Machine-learning estimates, not calculations

{"compound": "w-AlN", "system": "Ba_Al–O_N complex", "method": "surrogate DFT-HSE06", "remark": "shallow levels aren't counted", "double acceptor level (-/2-) above Ev [eV]": 5.55}
{"compound": "orthorhombic HfO2", "space_group": "#29", "system": "Be_Hf–Be_i complex", "method": "ML-DFT-HSE06", "remark": "shallow levels aren't counted", "transition level (0/2-) above Ev [eV]": 5}
{"compound": "corundum (Al2O3)", "system": "Be_Al–Y_Al complex", "method": "ML-estimated DFT-HSE06", "remark": "shallow levels aren't counted", "acceptor ionization energy (0/-) [eV]": 1.42}
{"compound": "monoclinic ordered Hf0.5Zr0.5O2", "space_group": "#7", "system": "Fe_i–O_i complex, modeled as an ordered alloy", "method": "ML-predicted DFT-HSE06", "remark": "shallow levels aren't counted", "double donor level (2+/+) above Ev [eV]": 1.83}
{"compound": "monoclinic InGaZnO4", "space_group": "#10", "system": "Ge_In–Li_Zn complex, modeled as an ordered alloy", "method": "ML-estimated DFT-HSE06", "remark": "shallow levels aren't counted", "donor level (+/0) above Ev [eV]": 0.33}
{"compound": "4H-SiC", "space_group": "#186", "system": "Al_C–P_Si complex", "method": "ML-DFT-HSE06", "remark": "shallow levels aren't counted", "double donor level (2+/+) above Ev [eV]": 0.29}
{"compound": "zinc-blende GaAs", "system": "Cu_Ga–Cr_i complex", "method": "estimated DFT-HSE06", "remark": "shallow levels aren't counted", "acceptor ionization energy (0/-) [eV]": 0.81}
{"compound": "wurtzite GaN", "space_group": "#186", "system": "Ni_Ga–V_N complex", "method": "ML-estimated DFT-HSE06", "remark": "shallow levels aren't counted", "transition level (2+/0) above Ev [eV]": 0.92}
{"compound": "A-type La2O3", "system": "As_O–Lu_La complex", "method": "ML-predicted DFT-HSE06", "remark": "shallow levels aren't counted", "acceptor ionization energy (0/-) [eV]": 2.69}
{"compound": "β-Ga2O3", "space_group": "C2/m", "system": "In on Ga's site next to La on Ga's site", "method": "ML-predicted DFT-HSE06", "remark": "shallow levels aren't counted", "donor level (+/0) above Ev [eV]": 0.57}
{"compound": "diamond cubic Si", "system": "F_i–Mn_i complex", "method": "ML-DFT-HSE06", "remark": "shallow levels aren't counted", "double donor level (2+/+) above Ev [eV]": 0.09}
{"compound": "monoclinic ZrO2", "space_group": "#14", "system": "N_O–P_Zr complex", "method": "ML-predicted DFT-HSE06", "remark": "shallow levels aren't counted", "transition level (4+/3+) above Ev [eV]": 1.86}
{"compound": "cubic MgO", "space_group": "#225", "system": "Ag_Mg–Y_Mg complex", "method": "surrogate DFT-HSE06", "remark": "shallow levels aren't counted", "double donor level (2+/+) above Ev [eV]": 0.36}
{"compound": "beta-Si3N4", "system": "In_Si–Fe_i complex", "method": "ML-estimated DFT-HSE06", "remark": "shallow levels aren't counted", "double donor level (2+/+) above Ev [eV]": 0.46}
{"compound": "bixbyite In2O3", "space_group": "Ia-3", "system": "Ca on In's site next to Ca on In's site", "method": "surrogate DFT-HSE06", "remark": "shallow levels aren't counted", "double acceptor level (-/2-) above Ev [eV]": 1.41}
{"compound": "hexagonal GeO2", "system": "Ag_Ge–Al_Ge complex", "method": "estimated DFT-HSE06", "remark": "shallow levels aren't counted", "donor level (+/0) above Ev [eV]": 0.9}
{"compound": "cubic diamond (C)", "system": "V_C–Fe_i complex", "method": "ML-DFT-HSE06", "remark": "shallow levels aren't counted", "double acceptor level (-/2-) above Ev [eV]": 4.71}
{"compound": "2H-WS2", "space_group": "#194", "system": "Be_W–Y_W complex", "method": "surrogate DFT-HSE06", "remark": "shallow levels aren't counted", "triple acceptor level (2-/3-) above Ev [eV]": 1.42}
{"compound": "anatase TiO2", "space_group": "I41/amd, No. 141", "system": "complex of Li in an interstitial position and a K dopant on a Ti site", "method": "ML-predicted DFT-HSE06", "remark": "shallow levels aren't counted", "donor level (+/0) above Ev [eV]": 1.09}